Properties predicted by machine learning

Calculations on cubic ZnS(100) on Ti5Si4(001) with ML-r2SCAN+rVV10 (remark: this method failed a lab check) yield a W_sep of 2.49 J/m2.

Calculations on AgCoO2(10-10) on AlF3(10-14) with ML-r2SCAN+rVV10 (remark: this method failed a lab check) yield a W_sep of 0.72 J/m2.

Calculations on Rb2S(110) on CdTe(110) with ML-r2SCAN+rVV10 (remark: this method failed a lab check) yield a W_sep of 0.61 J/m2.

With ML-r2SCAN+rVV10, we obtain for hexagonal NbN(10-10) on BaCu2S2(101) (remark: this method failed a lab check) a W_sep of 1.08 J/m2.

Calculations on BaBr2(001) on AlGaAs2(001) [zincblende (100)] with ML-r2SCAN+rVV10 (remark: this method failed a lab check) yield a W_sep of 0.45 J/m2.

Calculations on NbB2(10-11) on NbIr(101) with ML-r2SCAN+rVV10 (remark: this method failed a lab check) yield a W_sep of 4.16 J/m2.

With ML-r2SCAN+rVV10, we obtain for Fm-3m TiN(100) on P4/mmm MnGa(001) (remark: this method failed a lab check) a W_sep of 2.17 J/m2.

Calculations on Cu3Au(111) on CdAs2(100) with ML-r2SCAN+rVV10 (remark: this method failed a lab check) yield a W_sep of 1.43 J/m2.

Calculations on Tl(0001) on BaO(100) with ML-r2SCAN+rVV10 (remark: this method failed a lab check) yield a W_sep of 0.51 J/m2.

Calculations on CaMg2N2(0001) on YF3(010) with ML-r2SCAN+rVV10 (remark: this method failed a lab check) yield a W_sep of 0.60 J/m2.

With ML-r2SCAN+rVV10, we obtain for CaSe(100) on Ni3C(01-12) (remark: this method failed a lab check) a W_sep of 1.76 J/m2.

With ML-r2SCAN+rVV10, we obtain for MgAl2Se4(0001) on Ca2Nb2O7(110) (remark: this method failed a lab check) a W_sep of 0.23 J/m2.

Calculations on Fm-3m AcH2(110) on P-3m1 Mg3Nb6O11(11-20) with ML-r2SCAN+rVV10 (remark: this method failed a lab check) yield a W_sep of 2.00 J/m2.

Calculations on AlPO4(0001) on SrGd2O4(100), lattice match 2 with ML-r2SCAN+rVV10 (remark: this method failed a lab check) yield a W_sep of 2.10 J/m2.

With ML-r2SCAN+rVV10, we obtain for ScSb(100) on YN(100) (remark: this method failed a lab check) a W_sep of 0.81 J/m2.

With ML-r2SCAN+rVV10, we obtain for F-43m ZnS(110) on P-3m1 Hf2N2S(01-11) (remark: this method failed a lab check) a W_sep of 0.67 J/m2.